Approximate values from a learned model for real and hypothetical materials

HgCs6Po6Ge2 (P1, no. 1) | ML-r2SCAN+rVV10 shifted to the HSE06 gap | onset of direct absorption at 10 per μm 1.8 eV
CuLaSrS3 (Pnma, no. 62) | ML-r2SCAN + spin-orbit coupling | valence spin splitting 0.0 meV
SbIrF8 (P2_1/m, no. 11) | ML-r2SCAN+rVV10 | formation energy with spin-orbit coupling -2.1 eV/atom
Na3Li3Sn2Se7 (I41/a) | ML-HSE | estimated least direct gap 2.6 eV